Estimates for ideal, clean interfaces

estimated r²SCAN+rVV10 gives I4_1/amd Sn (100) on top of F-43m CuI (110) (remark: this method failed a lab check: work of separation) a work of separation (WoS) of 0.47 J/m^2.

estimated r²SCAN+rVV10 gives Im-3m Cs(100) on P-3m1 Co2AlSi2(01-11) a work of separation (WoS) of 0.81 J/m^2.

estimated r²SCAN+rVV10 predicts that Pnma TiB (001) on top of Fm-3m Tl2PtCl6 (100) (remark: this method failed a lab check: work of separation) has a work of separation (WoS) of 1.8 J/m^2.

estimated r²SCAN+rVV10 predicts that 4H SiC(11-20) on C2/c Nb2O5(100) has a work of separation (WoS) of 2.39 J/m^2.

estimated r²SCAN+rVV10 gives P63/mmc PdTe(10-10) on Fm-3m Cu(111) a work of separation (WoS) of 1.84 J/m^2.

estimated r²SCAN+rVV10 gives Pnma Pt2Ge3 (201) on top of P6_3/mmc Be (10-10) a work of separation (WoS) of 2.58 J/m^2.

estimated r²SCAN+rVV10 gives the Al (111)–ζ-Fe2N-structured V2C (110) interface (remark: this method has passed no lab check, and failed one on pairs that react) an interfacial cleavage energy of 3.86 J/m^2.

estimated r²SCAN+rVV10 predicts that TiN(001) on Al-ended Nb2AlC(0001) (211 MAX structure) (remark: this method has passed no lab check, and failed one on pairs that react) has an interfacial cleavage energy of 1.69 J/m^2.

estimated r²SCAN+rVV10 gives I4/mmm Y2BiO2 (001) on top of P-3m1 Co2AlSi2 (0001) a work of separation (WoS) of 2.54 J/m^2.

estimated r²SCAN+rVV10 gives P2_1/c TaON (11-1) on top of P6_3/mmc MnTe (10-10) a work of separation (WoS) of 0.45 J/m^2.

estimated r²SCAN+rVV10 gives the Ga (010)–B-type pentoxide-structured Ta2O5 (111) interface (remark: this method failed a lab check: a work of adhesion's change between two substrates) an interfacial cleavage energy of 0.87 J/m^2.

estimated r²SCAN+rVV10 predicts that Pm-3m YbHg(110) on P-3m1 HfS2(0001) (remark: this method failed a lab check: work of separation) has a work of separation (WoS) of 1.33 J/m^2.